Machine-learning estimates for possibly hypothetical materials (not simulated directly)

Ba8 I4 P3 Rh1 (R-3m)
functional: ML-r2SCAN+rVV10
average electron effective mass: 1.06 m0

Ag2 Mo1 O8 S2 (P-1)
functional: ML-DFT (r2SCAN)
average electron effective mass: 8.5 m0

NaTmGeO4 (Pnma)
functional: ML-DFT (r2SCAN)
average electron effective mass: 0.44 m0

Cr1 Ni1 O8 W2 (P2_1/m)
functional: ML-r2SCAN+U
average electron effective mass: 4.4 m0

K5AuH4 (Immm)
functional: ML-r2SCAN+rVV10
average electron effective mass: 0.61 m0

Fe2 La2 Se5 (Cmc2_1)
functional: ML-DFT (r2SCAN)
average electron effective mass: 4.3 m0

Bi15 F32 O8 Sb1 (P1)
functional: ML-r2SCAN+rVV10
average electron effective mass: 2.11 m0

Ag2 Al1 Ga1 Se4 (I-4)
functional: ML-r2SCAN+rVV10
average electron effective mass: 0.146 m0

Cs3Na3Ac2Ta4O16 (P-4m2)
functional: ML-DFT (r2SCAN)
average electron effective mass: 0.64 m0

S6 Tl2 U1 Y2 (C2/m)
functional: ML-r2SCAN+rVV10
average electron effective mass: 6.6 m0

ordered CaSe0.5S0.5 (P-6m2)
functional: ML-DFT (r2SCAN)
average electron effective mass: 0.48 m0

B2 Ga5 O18 Sc5 (Pm)
functional: ML-DFT (r2SCAN)
average electron effective mass: 0.93 m0

H9 K1 Mg3 Rb2 (P4_3)
functional: ML-DFT (r2SCAN)
average electron effective mass: 0.49 m0

H12 O2 Si13 (P-1)
functional: ML-r2SCAN+rVV10
average electron effective mass: 1.31 m0

Ba1 F10 Te2 (C2/c)
functional: ML-r2SCAN+rVV10
average electron effective mass: 1.88 m0

Co2 Cs3 H12 Na3 (C2/m)
functional: ML-DFT (r2SCAN)
average electron effective mass: 1.04 m0